{"formula": "Cu₃Ti₂Hf₃", "sg": "P6₃/mcm", "xc": "ML-DFT (r2SCAN)", "resistivity times mean free path along best axis [×10⁻¹⁶ Ω m²]": 15.9}
{"formula": "SbMnP₂O₈", "sg": "P1̄", "xc": "ML-r2SCAN+U", "Debye temperature [K]": 436}
{"formula": "TeO₂", "sg": "P2₁2₁2₁", "case": "O-site Cl", "xc": "ML-hybrid DFT (HSE06)", "remark": "further charges may be stable", "transition level below conduction band (0/-1) [eV]": 1.11}
{"formula": "Ir₇Mn₃Si₆", "sg": "R3̄m", "xc": "ML-DFT (r2SCAN)", "spin polarisation of current [%]": 21}